Q: What does ML-r²SCAN give for PtRhGa (space group P63/mmc, #194)?
A: The single-crystal elastic constant C12 is 191 GPa.

Q: What does ML-r²SCAN give for Nb3ScRaSi4 (space group P21/c, #14)?
A: The single-crystal elastic constant C12 is 65 GPa.

Q: What does ML-r²SCAN give for Sr5Si2Ge (space group I4/mcm, #140)?
A: The single-crystal elastic constant C12 is 18 GPa.

Task: estimate the ML-r²SCAN+rVV10 result for NpSb3Se3 (space group R-3m).
Answer: single-crystal elastic constant C12 29 GPa

Task: estimate the ML-r²SCAN+U result for NaMnRe2F11 (space group C2/m).
Answer: single-crystal elastic constant C12 19 GPa

Task: estimate the ML-r²SCAN result for S3Ti2Sc3 (space group P3m1, #156).
Answer: single-crystal elastic constant C12 70 GPa

Task: estimate the ML-r²SCAN result for DyWO4Cl (space group C2/m).
Answer: single-crystal elastic constant C12 39 GPa

Task: estimate the ML-r²SCAN result for AgPd2Zn (space group P4/mmm).
Answer: single-crystal elastic constant C12 100 GPa

Q: What does ML-r²SCAN+U give for Mn3Ni2O8 (space group Pmn21, #31)?
A: The single-crystal elastic constant C12 is 104 GPa.

Q: What does ML-r²SCAN give for Ca5As3O12Br (space group P63/m, #176)?
A: The single-crystal elastic constant C12 is 49 GPa.

Task: estimate the ML-r²SCAN result for Rh2BiVSr2O9 (space group Ima2, #46).
Answer: single-crystal elastic constant C12 97 GPa

Task: estimate the ML-r²SCAN result for In3CrMg12 (space group P4/mmm, #123).
Answer: single-crystal elastic constant C12 30 GPa

Task: estimate the ML-r²SCAN result for SrCoGa (space group P21).
Answer: single-crystal elastic constant C12 27 GPa

Q: What does ML-r²SCAN give for Er3Sr5 (space group Pmn21, #31)?
A: The single-crystal elastic constant C12 is 11 GPa.

Task: estimate the ML-r²SCAN result for Pd2CuLiF8 (space group P-1, #2).
Answer: single-crystal elastic constant C12 38 GPa

Task: estimate the ML-r²SCAN result for chromium(VI) oxide (CrO3) (space group P212121, #19).
Answer: single-crystal elastic constant C12 5 GPa

Task: estimate the ML-r²SCAN result for TaAlMg4O8 (space group Pm, #6).
Answer: single-crystal elastic constant C12 95 GPa

Q: What does ML-r²SCAN give for Al3Ga3La2 (space group Pm, #6)?
A: The single-crystal elastic constant C12 is 37 GPa.

Task: estimate the ML-r²SCAN result for Al4CoRu3 (space group P4/mmm, #123).
Answer: single-crystal elastic constant C12 138 GPa

Q: What does ML-r²SCAN give for RuNiIn4V2 (space group Cmmm, #65)?
A: The single-crystal elastic constant C12 is 78 GPa.

Task: estimate the ML-r²SCAN+rVV10 result for C18H18N8CuO2 (space group P-1).
Answer: single-crystal elastic constant C12 11 GPa

Task: estimate the ML-r²SCAN result for U4W5 (space group I4/mmm).
Answer: single-crystal elastic constant C12 142 GPa

Q: What does ML-r²SCAN give for RhOsSi (space group Pnma, #62)?
A: The single-crystal elastic constant C12 is 218 GPa.

Q: What does ML-r²SCAN give for Pt12Mn3Sb (space group P4/mmm, #123)?
A: The single-crystal elastic constant C12 is 186 GPa.

Task: estimate the ML-r²SCAN result for Ho5Sn8Ge12Ir30 (space group P-1, #2).
Answer: single-crystal elastic constant C12 145 GPa

Task: estimate the ML-r²SCAN+rVV10 result for Sn2CdTl2Sc2S8 (space group P-1, #2).
Answer: single-crystal elastic constant C12 25 GPa

Task: estimate the ML-r²SCAN result for TcSc3C4 (space group Immm, #71).
Answer: single-crystal elastic constant C12 104 GPa

Q: What does ML-r²SCAN give for Pt5CoY6 (space group Cmmm, #65)?
A: The single-crystal elastic constant C12 is 81 GPa.

Q: What does ML-r²SCAN give for IrNb5Zn6 (space group Immm, #71)?
A: The single-crystal elastic constant C12 is 150 GPa.

Q: What does ML-r²SCAN give for Ba18Cu13Si3Au2 (space group P-6m2, #187)?
A: The single-crystal elastic constant C12 is 18 GPa.

Q: What does ML-r²SCAN+U give for HfCrSbO6 (space group P-31c, #163)?
A: The single-crystal elastic constant C12 is 159 GPa.

Task: estimate the ML-r²SCAN result for Mg3Lu (space group Pm-3m, #221).
Answer: single-crystal elastic constant C12 38 GPa